Estimates, from a fitted model

For each compound: ML-estimated band gap [eV]; ML-estimated thermal conductivity k [W/(m K)]; ML-estimated bulk modulus K [GPa]; ML-estimated ΔH_f [eV/atom]
Mg2Ge0.11Si0.89 0.80 4.6 55 -0.24
BaSiAg2Te4 1.3 0.52 32.2 -0.63
CrNb3O6 0.14 3.1 187 -2.6
TlCdAsS3 2.2 0.58 27.2 -0.43
PbC2Br4N1.2O2.8 3.3 0.8 14.9 -0.61
LiNb0.18Ta0.82O3 4.2 3.4 132 -2.9
Rb3Zr2As5S18 2.2 0.9 18.1 -0.73
Sb2O0.03Se2.97 1.1 0.9 30.5 -0.26
Zn2Mo0.9S0.1SeO7 4.3 1.6 41.2 -1.6
Mn0.05Cd0.95BiClO2 2.9 1.3 50 -1.3
RbSn0.1Ge0.9Br3 2.5 0.44 13.0 -1.2
Tl0.02Cs1.98MgSn3Se8 1.9 0.54 17.6 -0.8
CsAlTe2 2.8 1.0 13.0 -1.0
LiBi0.4B0.6O2 3.8 1.9 52 -2.2
Al0.39Ga0.61P 2.4 28 88 -0.63
KAl5Zn4S12 3.6 1.9 41.7 -1.3
SrMg3Nb2P2O14 4.1 1.9 93 -3.0
Ca2ScGaTe5 [Cmc21] 1.0 0.9 34.3 -1.3
Nd2TiZnO6 3.4 2.5 158 -3.3
Na6Ni3Sn2TeO13 2.9 2.5 105 -1.7
Zn2InGaS5 [P63/mmc, no. 194] 2.9 2.9 61 -0.9
yttrium disulfide (YS2) 2.2 2.9 84 -2.0
Ge0.48Sn0.52S 1.4 1.1 39.5 -0.46
Cd4SF6 3.8 1.4 77 -2.1